Estimated by a model fitted to DFT

| Crystal | Case | Theory | Migration barrier [eV] |
|---|---|---|---|
| 4H-SiC | indium hopping between interstitial positions, charge state +1 | estimated r2SCAN meta-GGA | 2.24 |